# Neural-network predictions for materials that may not exist (not simulated directly)

With ML-r²SCAN+U, we obtain for Sr6HgSi4O15 (P21) a net spin moment of 0.00 Bohr magnetons per atom.

Calculations on MnCr2S8 (Pnnm) with ML-r²SCAN+U yield a site magnetic moment (max.) of 3.0 μB.